Estimated by a model fitted to DFT

We ran ML-estimated r2SCAN+rVV10 on the Hf5Ge3(10-10)/FeB(210) interface and found that its ideal work of separation (W_sep) is 3.85 J m-2.

We ran ML-estimated r2SCAN+rVV10 on P63/mmc Zr2InN(0001) on P21/m ZrSe3(001) (remark: this method failed a lab check: work of separation) and found that its ideal work of separation (W_sep) is 2.86 J m-2.

We ran ML-estimated r2SCAN+rVV10 on Hf(0001) on ZnO(10−10) (wurtzite structure) (remark: this method failed a lab check: a work of adhesion's change between two substrates) and found that its separation work is 2.93 J m-2.

We ran ML-estimated r2SCAN+rVV10 on Ir(111) in contact with AlN(11−20) (remark: this method failed its lab check) and found that its separation work is 2.4 J m-2.

We ran ML-estimated r2SCAN+rVV10 on Sb(0001) in contact with Y2SiO5(001) (remark: this method failed a lab check: a work of adhesion's change between two substrates) and found that its separation work is 0.39 J m-2.

We ran ML-estimated r2SCAN+rVV10 on the In(101)/Nb5Ge3(101) interface and found that its ideal work of separation (W_sep) is 2.36 J m-2.

We ran ML-estimated r2SCAN+rVV10 on the ScPt3(111)/K2MgH4(001) interface (remark: this method failed a lab check: work of separation) and found that its ideal work of separation (W_sep) is 0.71 J m-2.

We ran ML-estimated r2SCAN+rVV10 on R-3m PtCoO2(0001) on Fm-3m CaO(100) (remark: this method failed a lab check: work of separation) and found that its ideal work of separation (W_sep) is 1.94 J m-2.